* orthorhombic FeAsO3S in Cmce, No. 64: ML-r²SCAN me* 9.1 m₀
* monoclinic calcium metaphosphate in P21, No. 4: ML-r²SCAN me* 0.55 m₀
* monoclinic Th2InMo4Se13 in P2/m, No. 10: ML-r²SCAN me* 3.5 m₀
* NaAl4Si14C14N7 in P1: ML-r2SCAN, without spin-orbit coupling, over all directions me* 0.69 m₀
* monoclinic Ac2NpN2Te2 in C2/m, No. 12: ML-r2SCAN+rVV10 me* 1.08 m₀
* monoclinic CsCdF4 in C2/c, No. 15: ML-r²SCAN me* 7.0 m₀
* monoclinic Cs2UNp2Se6 in C2/m, No. 12: ML-r2SCAN+rVV10 me* 2.07 m₀
* monoclinic Ca2PbWO6 in P21/c, No. 14: ML-r²SCAN me* 1.36 m₀
* orthorhombic CaBi2Se4 in Cmcm, No. 63: ML-r2SCAN+rVV10 me* 0.238 m₀
* C4H6ON2S2 in P-1: ML-r2SCAN+rVV10 me* 3.9 m₀
* monoclinic S7H4BClF3KO in P21/c, No. 14: ML-r2SCAN+rVV10 me* 4.7 m₀
* Ba2Ta2O7 in Fd-3m: ML-r²SCAN me* 0.60 m₀
* monoclinic BaAg2SiTe3S in Cm, No. 8: ML-r2SCAN+rVV10 me* 0.32 m₀
* triclinic C14H13BrN2O2S in P-1, No. 2: ML-r2SCAN+rVV10 me* 7.0 m₀
* monoclinic Zr(SeO4)2 in P21/c, No. 14, carriers: electrons: ML-HSE06 with spin-orbit coupling where it matters, over all directions me* 1.01 m₀
* Rb7Zn7Cu7BS15 in Cmme: ML-r²SCAN me* 1.32 m₀
* Ba2LaGaO5 in Cmc21: ML-r²SCAN me* 0.49 m₀
* triclinic Ti17MnMo2O39 in P1, No. 1: ML-r2SCAN+U me* 12.1 m₀
* monoclinic Na3GdI3Cl3 in C2/m, No. 12: ML-r2SCAN+rVV10 me* 26.9 m₀
* monoclinic K2HfBr4F2 in C2/m, No. 12: ML-r2SCAN+rVV10 me* 1.60 m₀
* monoclinic O10H8N2 in P21/c, No. 14: ML-r2SCAN+rVV10 me* 9.4 m₀
* orthorhombic CuIn2Si2N5 in Pnma, No. 62: ML-r²SCAN me* 0.32 m₀
* Sr3BiRu2O9 in C2/c: ML-r²SCAN me* 6.9 m₀
* triclinic In2H18C7 in P-1, No. 2: ML-r2SCAN+rVV10 me* 0.88 m₀